orthorhombic Pd₆Sr₅Ni in Immm
functional: ML-r²SCAN
ω_p: 2.58 eV

tetragonal Rb₃SF in P4/mbm, Rb-site Ba, growth conditions most conducive to defect formation
functional: ML-r²SCAN with HSE06 band edges
remark: further charges may be stable
defect formation energy E^f for a mid-gap Fermi level: -0.19 eV

hexagonal Zr₁₀In₃Ge₃ in P6̄2m
functional: ML-r²SCAN+rVV10
ΔH_f: -0.63 eV per atom

orthorhombic Ca₂Au₂Bi in Cmmm
functional: ML-r²SCAN
estimated VBM–CBM gap: 0.00 eV